Estimates for ideal, clean interfaces

With ML-predicted r2SCAN+rVV10, we obtain for the cubic LuMg(111)/bcc Nb(110) interface a work of separation of 2.67 J/m².

Calculations on Pd(001) on PdCoO2(01−11) (delafossite structure) with ML-predicted r2SCAN+rVV10 (remark: this method has passed no lab check, and failed one on pairs that react) yield a work of separation of 2.11 J/m².

With ML-predicted r2SCAN+rVV10, we obtain for the AlB2-type ThNi₂(101̄0)/rhombohedral Ti₂O₃(112̄0) interface a work of separation of 2.37 J/m².

Calculations on P-6m2 WC(10-10) on C2/c SrAl4O7(100) with ML-predicted r2SCAN+rVV10 (remark: this method failed a lab check: work of separation) yield a work of separation of 0.7 J/m².

With ML-predicted r2SCAN+rVV10, we obtain for P-3m1 Co2AlSi2(01-11) on Fd-3m LaPt2(111) a work of separation of 2.84 J/m².

With ML-predicted r2SCAN+rVV10, we obtain for the A15 Nb₃Au(111)/tetragonal FePt(100) interface a work of separation of 4.98 J/m².

Calculations on the tetragonal NbAs(101)/cubic NaBr(100) interface with ML-predicted r2SCAN+rVV10 (remark: this method failed a lab check: work of separation) yield a work of separation of 0.35 J/m².

With ML-predicted r2SCAN+rVV10, we obtain for the WC-type ZrTe(101̄0)/cubic GaN(110) interface (remark: this method failed a lab check: work of separation) a work of separation of 0.41 J/m².

Calculations on the cubic LaSn₃(111)/hexagonal Mo₂GaC(0001) interface with ML-predicted r2SCAN+rVV10 yield a work of separation of 3.35 J/m².

With ML-predicted r2SCAN+rVV10, we obtain for the tetragonal CoPt(100)/FeB-type ZrGe(001) interface a work of separation of 3.51 J/m².

With ML-predicted r2SCAN+rVV10, we obtain for I4/mmm In(110) on F-43m AlSb(110) (remark: this method failed a lab check: work of separation) a work of separation of 0.82 J/m².

With ML-predicted r2SCAN+rVV10, we obtain for the orthorhombic YSi(111)/fluorite-type NiSi₂(110) interface a work of separation of 2.17 J/m².

Calculations on the bcc Cr(100)/cubic SrCl₂(111) interface with ML-predicted r2SCAN+rVV10 (remark: this method failed a lab check: work of separation) yield a work of separation of 0.38 J/m².

Calculations on the GaSe(0001) [P6₃/mmc]/wurtz-stannite Cu₂CdSiS₄(010) interface with ML-predicted r2SCAN+rVV10 yield a work of separation of 0.28 J/m².

With ML-predicted r2SCAN+rVV10, we obtain for Pnnm CrB4(100) on Pnma BaI2(101) (remark: this method failed a lab check: work of separation) a work of separation of 1.32 J/m².

Calculations on the cubic Laves phase PrPt₂(100)/α-Pt₂Si(112) interface with ML-predicted r2SCAN+rVV10 yield a work of separation of 3.38 J/m².

Calculations on Pm-3m ThRh3(111) on Im-3m Na(100) with ML-predicted r2SCAN+rVV10 yield a work of separation of 1.35 J/m².

With ML-predicted r2SCAN+rVV10, we obtain for the antiperovskite Ti₃AlN(100)/cubic GaP(110) interface (remark: this method failed a lab check: work of separation) a work of separation of 1.75 J/m².

With ML-predicted r2SCAN+rVV10, we obtain for I41/a CaZnF4(101) on P-3m1 MgBe2N2(0001) a work of separation of 1.23 J/m².

Calculations on Im-3m Ta(100) on I-42d CuPN2(101) with ML-predicted r2SCAN+rVV10 (remark: this method failed a lab check: work of separation) yield a work of separation of 3.95 J/m².

Calculations on the fcc Au(110)/rhombohedral CuAlO₂(011̄2) interface with ML-predicted r2SCAN+rVV10 (remark: this method failed a lab check: work of separation) yield a work of separation of 1.03 J/m².

Calculations on the cubic ScPd₃(100)/SiO₂(001) [P4₁2₁2] interface with ML-predicted r2SCAN+rVV10 (remark: this method failed a lab check: work of separation) yield a work of separation of 2.32 J/m².

With ML-predicted r2SCAN+rVV10, we obtain for P63/mmc WSe2(0001) on I4/mmm Sr4As2O(001) a work of separation of 0.47 J/m².

Calculations on P4/mbm Hf3Ge2(110) on C2/m AlNbO4(110) with ML-predicted r2SCAN+rVV10 (remark: this method failed a lab check: work of separation) yield a work of separation of 2.26 J/m².

Calculations on the orthorhombic ZrGe₂(010)/cubic Li₂Te(110) interface with ML-predicted r2SCAN+rVV10 (remark: this method failed a lab check: work of separation) yield a work of separation of 0.66 J/m².

With ML-predicted r2SCAN+rVV10, we obtain for La(001) on InTaO4(010) (wolframite structure) (remark: this method failed a lab check: a work of adhesion's change between two substrates) a work of separation of 2.79 J/m².

Calculations on the cubic RbCaF₃(110)/orthorhombic RuSb₂(110) interface with ML-predicted r2SCAN+rVV10 yield a work of separation of 0.44 J/m².

With ML-predicted r2SCAN+rVV10, we obtain for Fm-3m VN(100) on Fm-3m NaI(100) (remark: this method failed a lab check: work of separation) a work of separation of 0.34 J/m².

With ML-predicted r2SCAN+rVV10, we obtain for the tetragonal Nb₅Se₄(100)/scheelite-type HfGeO₄(001) interface (remark: this method failed a lab check: work of separation) a work of separation of 0.65 J/m².

With ML-predicted r2SCAN+rVV10, we obtain for the tetragonal Nb₄O₅(100)/fcc Ac(100) interface a work of separation of 3.1 J/m².

Calculations on the cubic KMgF₃(110)/spinel Mg₂GeO₄(110) interface with ML-predicted r2SCAN+rVV10 yield a work of separation of 2.28 J/m².

With ML-predicted r2SCAN+rVV10, we obtain for the orthorhombic SrRuO₃(010)/tetragonal Ta₂Se(001) interface a work of separation of 0.81 J/m².